Surrogate-model predictions

[ML-estimated HSE06] cubic BAs [F-43m], V_As-F_i pair: charge-neutral pair binding energy = 3.76 eV
[surrogate HSE06] cubic Sc2O3, As substituting for Sc next to S at an O site: energy gain upon As_Sc(-4) + S_O(0) → As_Sc–S_O(-4) = 1.33 eV
[surrogate HSE06] low quartz (SiO2), I on O's site next to Sn on Si's site (remark: shallow levels aren't counted): transition level below conduction band (0/-1) = 1.17 eV
[ML-predicted HSE06] periclase (MgO), boron on the magnesium site next to a beryllium atom occupying a magnesium site: binding energy (positive if they attract) (Fermi level at the conduction band's bottom) = 1.96 eV
[estimated HSE06] monoclinic HfO2 [P21/c], Hf in place of one O atom beside Fe replacing a Hf atom: binding energy associated with Fe_Hf(-2) + Hf_O(+1) → Fe_Hf–Hf_O(-1) = 2.66 eV
[ML-predicted HSE06] wurtzite GaN [P63mc], Na_i-O_i complex (remark: shallow levels aren't counted): thermodynamic charge transition level (+1/-1) from the valence band = 2.17 eV
[surrogate r2SCAN] SiC [P63mc], interstitial Co, q = 0, 4H: migration energy = 1.5 eV
[surrogate HSE06] cuprite Cu2O, Ni on interstitial sites with charge +2: migration barrier = 0.74 eV
[ML-estimated HSE06] diamond cubic Si [Fd-3m], Ga on Si's site next to interstitial vanadium (V, which isn't a vacancy): pair binding energy (positive = bound) for Ga_Si′ + vanadium_i• → (Ga_Si–vanadium_i)× = 0.66 eV
[estimated HSE06] InGaZnO4 [P2/m], Si atom occupying an In site next to interstitial Fe, an ordered alloy (remark: shallow levels aren't counted): transition level above valence band (+2/+1) = 2.55 eV
[estimated r2SCAN] rock-salt TiC, W substituting C and migrating via a C vacancy: migration energy = 4.32 eV
[ML-predicted HSE06] θ-Al2O3, Be on the Al sublattice directly beside Be on the Al sublattice: fixed-charge binding energy for Be_Al(-1) + Be_Al(-1) → Be_Al–Be_Al(-2) = -0.59 eV
[ML-estimated HSE06] rutile SnO2 [P42/mnm], nearest-neighbor pair of I on the O site and Cd in place of one Sn atom: binding energy evaluated at the valence band's top = 2.53 eV
[ML-HSE06] HfZrO4 [Pc], Zn_Zr-V_Zr pair, an ordered alloy: binding energy (positive if they attract) (Zn_Zr(-2) + v_Zr(-1) → Zn_Zr–v_Zr(-3)) = 0.38 eV
[ML-estimated HSE06] bixbyite In2O3 [Ia-3], missing oxygen atom beside calcium replacing an indium atom (remark: shallow levels aren't counted): thermodynamic charge transition level (+2/+1) from the valence band = 0.07 eV
[ML-predicted HSE06] zinc-blende GaAs, complex of As in place of one Ga atom and an extra, interstitial F atom (remark: shallow levels aren't counted): transition level below conduction band (+1/0) = 0.47 eV
[ML-HSE06] tetragonal SrTiO3, Si on Ti's site next to interstitial Be: binding energy, neutral complex from neutral partners = 0.2 eV
[estimated r2SCAN] Ga2O3, Ni in interstitial configuration with charge 0, β-phase: activation energy for migration = 0.36 eV
[surrogate HSE06] diamond, first-neighbour pair formed by an interstitial Cl atom and one C atom in an interstitial position: binding energy for C_i(0) + Cl_i(0) → C_i–Cl_i(0) = 4.43 eV
[surrogate HSE06] monoclinic ZrO2, first-neighbour pair formed by Re at a site normally held by Zr and W occupying one Zr site: binding energy of the complex formed via Re_Zr(+1) + W_Zr(0) → Re_Zr–W_Zr(+1) = 0.21 eV
[surrogate HSE06] hexagonal La2O3, first-neighbour pair formed by a single Cl interstitial and Cl occupying one O site (remark: shallow levels aren't counted): location of ε(0/-1) above the valence band edge = 5.05 eV
[estimated HSE06] zinc-blende ZnSe, nearest-neighbour pair of the C-on-Se substitution and the La-on-Zn substitution (remark: shallow levels aren't counted): energy of the +1/0 transition below the conduction band bottom = 2.16 eV
[ML-predicted r2SCAN] HfSiO4, interstitial Ar with charge -2, zircon-type: migration energy = 0.61 eV
[surrogate HSE06] BN [F-43m], Cd on B's site next to Sn on B's site: binding energy with the Fermi level at the conduction band's bottom = -0.14 eV